compound, symmetry, system, functional, result
BeCdSe2, P-4m2, at 300 K, ML-r²SCAN+rVV10, lattice thermal conductivity without isotope scattering 11 W/m·K
CsSnBi, C2221, at 300 K, ML-r²SCAN+rVV10, lattice thermal conductivity without isotope scattering 0.27 W/m·K
sodium cadmium gallium selenide (NaCd₂GaSe₄), I-42m, -, ML-DFT-r2SCAN, "Tr(κL)/3 of the isotopically pure material at room temperature (BTE, r2SCAN functional) 2.1 W/m·K"
CsMg₃H₁₀C₈N₅, Pm-3m, T/K = 300, ML-DFT-r2SCAN, lattice thermal conductivity without isotope scattering 1.9 W/m·K
NaAlMo2O8, C2/c, at 300 K, ML-DFT-r2SCAN, lattice thermal conductivity without isotope scattering 1.5 W/m·K
MnNiAg4Bi2F16, Cm, at 300 K, ML-r²SCAN+U, lattice thermal conductivity without isotope scattering 0.8 W/m·K
barium magnesium molybdenum oxide (Ba₂MgMoO₅), P2₁/m, T/K = 300, ML-r²SCAN+U, lattice thermal conductivity without isotope scattering 4 W/m·K
YF3, P-3c1, at 300 K, ML-DFT-r2SCAN, lattice thermal conductivity without isotope scattering 2.2 W/m·K
Gd2SnO5, Pnma, at 300 K, ML-DFT-r2SCAN, lattice thermal conductivity without isotope scattering 6 W/m·K
C12H11ClN4O2Pd, C2/m, -, ML-DFT-r2SCAN, "Tr(κL)/3 of the isotopically pure material at room temperature (BTE, r2SCAN functional) 1.6 W/m·K"
Cs2Ni3S4, Fmmm, at 300 K, ML-r²SCAN+rVV10, lattice thermal conductivity without isotope scattering 4 W/m·K
nickel zinc fluoride (NiZn₂F₆), P4₂/mnm, T/K = 300, ML-r²SCAN+U, lattice thermal conductivity without isotope scattering 8 W/m·K
cadmium indium telluride (Cd₂In₂Te₅), P2₁, -, ML-r²SCAN+rVV10, "Tr(κL)/3 of the isotopically pure material at room temperature (BTE, r2SCAN functional) 1.7 W/m·K"
Ca₂MgZnAs₂Se, R3m, -, ML-r²SCAN+rVV10, "Tr(κL)/3 of the isotopically pure material at room temperature (BTE, r2SCAN functional) 4 W/m·K"
gallium aluminum antimonide (Ga₃AlSb₄), P-43m, T/K = 300, ML-r²SCAN+rVV10, lattice thermal conductivity without isotope scattering 39 W/m·K
B₄O₃N₂, Fmm2, T/K = 300, ML-DFT-r2SCAN, lattice thermal conductivity without isotope scattering 40 W/m·K
potassium lead protactinium sulfide (K₃Pb₂PaS₆), C2/m, -, ML-r²SCAN+rVV10, "Tr(κL)/3 of the isotopically pure material at room temperature (BTE, r2SCAN functional) 1.5 W/m·K"
SrHfV2O8, C2/m, at 300 K, ML-DFT-r2SCAN, lattice thermal conductivity without isotope scattering 1.9 W/m·K
InBiN2, F-43m, temperature: 300, ML-r²SCAN+rVV10, "Tr(κL)/3 of the isotopically pure material at room temperature (BTE, r2SCAN functional) 13 W/m·K"
Cs6LiTl5Sn7, R3, at 300 K, ML-DFT-r2SCAN, lattice thermal conductivity without isotope scattering 0.24 W/m·K
CsRbLi₄Ca₅Sb₆, Pmm2, temperature: 300, ML-r²SCAN+rVV10, "Tr(κL)/3 of the isotopically pure material at room temperature (BTE, r2SCAN functional) 1.6 W/m·K"
beryllium platinum sulfide (BePt₄S₅), I-4m2, T/K = 300, ML-DFT-r2SCAN, lattice thermal conductivity without isotope scattering 47 W/m·K
Rb3NaTe2, Ibam, -, ML-r²SCAN+rVV10, "Tr(κL)/3 of the isotopically pure material at room temperature (BTE, r2SCAN functional) 0.8 W/m·K"
silver yttrium sulfide (AgY₅S₈), C222, -, ML-DFT-r2SCAN, "Tr(κL)/3 of the isotopically pure material at room temperature (BTE, r2SCAN functional) 1.6 W/m·K"
yttrium copper sulfide (YCuS₂), P2₁/c, T/K = 300, ML-DFT-r2SCAN, lattice thermal conductivity without isotope scattering 1.8 W/m·K
Zn₆Cu₉Te₅As₅Se₁₅, Cm, T/K = 300, ML-DFT-r2SCAN, lattice thermal conductivity without isotope scattering 2.8 W/m·K
Cd₃Si₂O₇, P2₁, temperature: 300, ML-DFT-r2SCAN, "Tr(κL)/3 of the isotopically pure material at room temperature (BTE, r2SCAN functional) 1.8 W/m·K"
Rb₂CuCdScTe₄, Cm, -, ML-DFT-r2SCAN, "Tr(κL)/3 of the isotopically pure material at room temperature (BTE, r2SCAN functional) 0.6 W/m·K"
Ba₂Ca₈TeAs₄P₂, P-3m1, T/K = 300, ML-r²SCAN+rVV10, lattice thermal conductivity without isotope scattering 1.9 W/m·K
NdNbO₄ (neodymium niobate), P2/c, T/K = 300, ML-DFT-r2SCAN, lattice thermal conductivity without isotope scattering 7 W/m·K
Mg6OS5, C2/m, -, ML-DFT-r2SCAN, "Tr(κL)/3 of the isotopically pure material at room temperature (BTE, r2SCAN functional) 6 W/m·K"
CuP₂O₄, P4₂/mbc, T/K = 300, ML-DFT-r2SCAN, lattice thermal conductivity without isotope scattering 2.0 W/m·K